Predictions of a model fitted to DFT for known or invented materials (not calculations):

ML-r2SCAN+rVV10 run on tetragonal GeSb4O8 [No. 117] finished: formation energy = -1.5 eV per atom
ML-r2SCAN meta-GGA run on tetragonal Pb3Si [No. 115], (0 0 1) facet finished: surface energy = 0.3 J/m²
ML-r2SCAN+rVV10 run on K3PaBr6 [P21/c] finished: hole mass = 32 m_e
ML-r2SCAN+rVV10 run on R-3m Sb(0001) on P63mc AlN(10-10) (remark: this method failed a lab check) finished: work of separation = 0.7 J/m²
ML-HSE06 with spin–orbit coupling run on Al0.875Ga0.125As0.4375P0.5625–gallium phosphide heterointerface, strained to GaAs (001) (remark: this method failed a lab check) finished: electron barrier from the first layer into the second = 0.1 eV
ML-r2SCAN meta-GGA run on tetragonal Sr3BeTe4 [No. 121] finished: shear modulus = 10 GPa
ML-r2SCAN meta-GGA run on tetragonal NiTa2Sb2O9 [No. 139], (1 1 0) facet finished: ionization energy = 6.5 eV
ML-r2SCAN+rVV10 run on trigonal CsLiPtCl6 [No. 149] finished: shear modulus = 7 GPa
ML-r2SCAN with HSE06 band edges run on monoclinic Ra3MgNb2O9 [No. 3], Tb_Ra defect (remark: further charges may be stable; 4f levels left out) finished: transition level above valence band (+1/0) = 3.9 eV
ML-HSE06 hybrid DFT run on BaCd2O3 [Cc] finished: electronic permittivity = 4.1
ML-r2SCAN meta-GGA run on TbPdGe [Imm2] finished: shear modulus = 53 GPa
ML-r2SCAN+rVV10 run on Ta [P63/mmc], dilute H solute on Ta's site finished: heat of solution from its element = 0.8 eV
ML-r2SCAN meta-GGA run on tetragonal Mn8Zn2As7PSe6 [No. 129] finished: bulk modulus = 58 GPa
ML-r2SCAN meta-GGA run on monoclinic Lu4HfTi2O12 [No. 8] finished: mean lattice thermal conductivity with one isotope of each element at 300 K by the Boltzmann equation in r2SCAN = 6 W/(m K)
ML-r2SCAN+rVV10 run on melt-quenched amorphous hafnium aluminum tantalum oxide (Hf0.53Al0.37Ta0.1O1.865) (remark: a learned potential made the glass) finished: Young's modulus = 149 GPa
ML-r2SCAN meta-GGA run on grossite monocalcium dialuminate finished: electronic permittivity by r2SCAN = 2.7
ML-HSE06 hybrid DFT run on monoclinic Cs2GaAlSe4 [No. 15] finished: predicted band gap = 3.2 eV
ML-r2SCAN+rVV10 with HSE06 band edges run on manganese bismuth (10-10) [P6_3/mmc]/lanthanum tantalate (001) [P2_1/c] interface (remark: this method failed a lab check) finished: electron barrier = 1.1 eV
ML-r2SCAN+rVV10 with HSE06 band edges run on lead selenide (100) [Fm-3m]/AlInAs2(001) [P-4m2] [zincblende (100)] heterointerface finished: valence offset (film less substrate) = 0.1 eV
ML-r2SCAN+rVV10 run on monoclinic K5Cu2In2ReSe10 [No. 15], neutral V_Cu defect, Cu-rich chemical potentials finished: formation energy = 1.1 eV
ML-r2SCAN meta-GGA run on hexagonal Ba3Hf3Si2O13 [No. 189] finished: mean linear thermal expansion at 300 K = 6 ppm/K
ML-HSE06 hybrid DFT run on orthorhombic BiAlSe3 [No. 40], (1 1 0) facet, from the bulk band edges finished: ionization energy = 6.3 eV
ML-r2SCAN+rVV10 run on film of ruthenium aluminide (111) [Pm-3m] on lead tetrafluoride (001) [I4/mmm] (remark: this method failed a lab check) finished: work of separation = 3.6 J/m²
ML-r2SCAN+rVV10 run on amorphous Zn46Si27Ge27 oxide (remark: a learned potential made the glass) finished: Young's modulus = 73 GPa
ML-r2SCAN+rVV10 run on tetragonal AgBe2BTe4 [No. 121], (1 0 2) facet finished: ionization energy = 5.3 eV
ML-r2SCAN+rVV10 with HSE06 band edges run on CsS(010) [Immm]/CZTS(100) [I-4] heterointerface finished: valence offset (film less substrate) = 0.1 eV
ML-r2SCAN+rVV10 run on monoclinic Ba6RhGe [No. 12] finished: predicted band gap = 0.0 eV
ML-r2SCAN+rVV10 run on melt-quenched amorphous Si-Ti-O (cation ratio Si:Ti = 60:40) (remark: a learned potential made the glass) finished: Young's modulus = 67 GPa
ML-r2SCAN meta-GGA run on Ru3Mo/a-SiO2 gate stack (remark: a learned potential made the glass; this method failed a lab check) finished: effective work function = 4.3 eV
ML-r2SCAN+rVV10 run on tetragonal CuNi2AsSe2 [No. 119] finished: mean linear thermal expansion at 300 K = 9 ppm/K
ML-r2SCAN+rVV10 with HSE06 band edges run on Co(0001) on MgO(001) (rock salt structure) finished: electron barrier = 3.6 eV
ML-r2SCAN meta-GGA run on monoclinic Ca5TiPd2S4O19 [No. 12] finished: electronic permittivity = 3.4